| Crystal | Symmetry | System | Method | Remark | Result |
|---|---|---|---|---|---|
| rhombohedral PdCoO₂(011̄2)/cubic cesium hexachloroplumbate(IV) (111) interface | - | - | ML-r2SCAN+rVV10 with HSE06 band edges | this method failed a lab check | n-type Schottky barrier height 0.03 eV |
| 2L-TaF₄ | - | - | ML-r2SCAN+rVV10 | this method failed a lab check | separation energy per unit area 0.444 J m-2 |
| Zn0.125Mg0.875S0.3125Se0.6875/In0.625Ga0.375As on InP(001) | - | - | ML-HSE06+SOC | this method failed a lab check | VBM of the first layer relative to the second layer -1.78 eV |
| potassium niobate/Ba₀.₅Sr₀.₅HfO₃ heterostructure, pseudomorphic on Ba₀.₅Sr₀.₅ZrO₃(001) | - | - | an ML model of a dielectric-dependent hybrid+SOC | this method failed a lab check | CBM of the second layer relative to the first layer 2.69 eV |
| Zr₄Mg₃N₆ | R3m, #160 | - | ML-r²SCAN | - | modulus of elasticity in shear 108 GPa |
| Mn₂₃B₃Pb₃ | R3m, #160 | - | ML-r²SCAN | - | predicted energy gap 0.00 eV |
| Hf19Al4Zn13Os25Rh2 | C2/m | - | ML-r²SCAN | - | modulus of elasticity in shear 107 GPa |
| a-Al₂O₃–Ta₃Ga interface | - | - | ML-r²SCAN | a learned potential made the glass; this method failed a lab check | effective work function 3.98 eV |
| Rb2Na3Lu5O10 | R-3m | Rb vacancy | ML-HSE06 | further charges may be stable | transition level ε(+1/0) measured from the VBM 0.35 eV |
| amorphous La45Zr38Hf17 oxide | - | - | ML-r²SCAN | a learned potential made the glass | DC dielectric constant 23.9 |
| Hg₄LiNaK₆F₁₈ | Pmn2₁, #31 | - | ML-HSE06 | - | predicted energy gap 0.38 eV |
| Ga6MoO12 | R-3 | - | ML-r²SCAN | - | lattice contribution to the thermal conductivity at room temperature (directional average, single isotope per element, r2SCAN + BTE) 2.85 W/(m·K) |
| a-HfO₂–crystalline TcW interface, interfacial oxygen 4.5 nm⁻² | - | - | ML-r²SCAN | a learned potential made the glass | unrelaxed interfacial separation energy per unit area 2.95 J m-2 |
| palladium(001)–potassium chloride (001) interface | - | - | ML-r2SCAN+rVV10 | this method failed a lab check | interface separation energy 0.59 J m-2 |
| gold(111)/1L-ZrSe₂ junction | - | - | ML-r2SCAN+rVV10 with HSE06 band edges | this method failed a lab check | n-type Schottky barrier height 0.26 eV |
| amorphous Si56Ni35Ge9 oxide | - | - | ML-r2SCAN+rVV10 | a learned potential made the glass | energy of formation from the elements -2.53 eV atom⁻¹ |
| Y3ONTe2 | C2/m | - | ML-HSE06 | - | high-frequency dielectric constant ε∞ 6.78 |
| K₀.₅Na₀.₅Ta₀.₂₅Nb₀.₇₅O₃/K₀.₅Ag₀.₅TaO₃ heterostructure, pseudomorphic on NdScO₃(001) | - | - | an ML model of a dielectric-dependent hybrid+SOC | this method failed a lab check | VBM of the first layer relative to the second layer -0.06 eV |
| melt-quenched amorphous Ge₃₃Si₆Sb₁₃Se₂₅S₂₃ (at.%) | - | - | an ML model of a learned potential | - | density ρ 4.12 g/cm³ |
| SiGe (93.75% Ge)/CdMgS (12.5% Cd) heterostructure, pseudomorphic on Si₀.₅₆₂₅Ge₀.₄₃₇₅(001) | - | - | ML-HSE06+SOC | this method failed a lab check | CBM of the second layer relative to the first layer 0.21 eV |
| boron arsenide | F4̄3m, #216 | neutral vacant B site, B-rich growth conditions | ML-r²SCAN | - | E_form 2.97 eV |
| Hg in Al at 400 K | - | - | ML-r²SCAN | - | grain-boundary segregation free energy ΔG_seg -0.46 eV |
| PaNa₇P₃N₃O₉ | Cm, #8 | - | ML-r2SCANh | - | ΔHf -2.17 eV atom⁻¹ |
| InGeSe | R3̄m, #166 | As-for-Se substitution | ML-r2SCAN+rVV10 with HSE06 band edges | further charges may be stable | transition level ε(0/−1) measured from the VBM 0.01 eV |